Predictions of a model fitted to DFT for real and hypothetical materials.

ML-DFT-r2SCAN run on Cr2SiOSe4 (R3m) finished: elastic constant C12 = 40 GPa
ML-r2SCAN+rVV10 run on B₅H₁₇Rh₂C₁₀O₂₁ (No. 9) finished: elastic constant C12 = 15 GPa
ML-r2SCAN+rVV10 run on C16H14FeP6Te4 (P-1) finished: elastic constant C12 = 11 GPa
ML-r2SCAN+U run on MnI₂O₇ (No. 4) finished: elastic constant C12 = 23 GPa
ML-DFT-r2SCAN run on Y₃CuAu (No. 63) finished: elastic constant C12 = 49 GPa
ML-DFT-r2SCAN run on Sc₂Ir₂C (No. 71) finished: elastic constant C12 = 136 GPa
ML-DFT-r2SCAN run on Sc₂WO₆ (No. 150) finished: elastic constant C12 = 139 GPa
ML-DFT-r2SCAN run on ZrNiHg (No. 63) finished: elastic constant C12 = 100 GPa
ML-DFT-r2SCAN run on Pd₆CuCd₅ (No. 155) finished: elastic constant C12 = 108 GPa
ML-DFT-r2SCAN run on ZrNbMoMn (F-43m) finished: elastic constant C12 = 94 GPa
ML-r2SCAN+rVV10 and r2SCAN run on AgZn2GaSe2S2 (Cm) finished: elastic constant C12 = 35 GPa
ML-r2SCAN+rVV10 and r2SCAN run on SnSe (Cmc21) finished: elastic constant C12 = 15 GPa
ML-DFT-r2SCAN run on SrBa₄B₄ (No. 86) finished: elastic constant C12 = 10 GPa
ML-DFT-r2SCAN run on BaIn₂AlGe (No. 44) finished: elastic constant C12 = 39 GPa
ML-DFT-r2SCAN run on Li16V2CoNi9Ag10 (P4/mmm) finished: elastic constant C12 = 46 GPa
ML-r2SCAN+rVV10 run on CS (No. 62) finished: elastic constant C12 = 11 GPa
ML-DFT-r2SCAN run on TiPdBi (No. 166) finished: elastic constant C12 = 70 GPa
ML-DFT-r2SCAN run on Mg₂ZnAl (No. 12) finished: elastic constant C12 = 38 GPa
ML-DFT-r2SCAN run on Pd8InGe2 (Immm) finished: elastic constant C12 = 136 GPa
ML-DFT-r2SCAN run on VGaMoO (No. 129) finished: elastic constant C12 = 141 GPa
ML-DFT-r2SCAN run on Mg₅Pt₆Zn (No. 71) finished: elastic constant C12 = 111 GPa
ML-DFT-r2SCAN run on Sr₁₂GeAs₃N₄ (No. 11) finished: elastic constant C12 = 27 GPa
ML-DFT-r2SCAN run on Y₆Sc₃In₉CuPd₂Au₆ (No. 187) finished: elastic constant C12 = 72 GPa
ML-DFT-r2SCAN run on La₆N₅O (No. 12) finished: elastic constant C12 = 81 GPa
ML-r2SCAN+rVV10 run on Ca₄Bi₄RuRh (No. 205) finished: elastic constant C12 = 39 GPa
ML-DFT-r2SCAN run on SrGd₃V₉Mo₂O₃₃ (No. 12) finished: elastic constant C12 = 37 GPa
ML-r2SCAN+rVV10 run on CaLa₅P₆ (No. 12) finished: elastic constant C12 = 42 GPa
ML-DFT-r2SCAN run on Hf₃BiB₂ (No. 194) finished: elastic constant C12 = 81 GPa
ML-r2SCAN+rVV10 run on SrGaInSe₃ (No. 11) finished: elastic constant C12 = 22 GPa
ML-DFT-r2SCAN run on Y₂Cu₃ZnAu₄ (No. 115) finished: elastic constant C12 = 107 GPa
ML-DFT-r2SCAN run on Ba₃AuGa₃Ge₂ (No. 189) finished: elastic constant C12 = 33 GPa
ML-DFT-r2SCAN run on Ti₂TcB₂ (No. 127) finished: elastic constant C12 = 115 GPa